Rough figures, taken from calculations and perturbed at random

## hafnium oxide (HfO2) [Pca2_1], strontium–zirconium defect pair (Sr_Hf–Zr_Hf)
approximate DFT-HSE06 results
binding energy of the complex for Sr_Hf[0] + Zr_Hf[0] → (Sr_Hf–Zr_Hf)[0] (> 0 is attractive): -0.21 eV

## aluminum nitride (AlN), silicon–titanium defect pair (Si_Al–Ti_Al)
approximate DFT-HSE06 results
(0/-1) defect level above the top of the valence band: 5.74 eV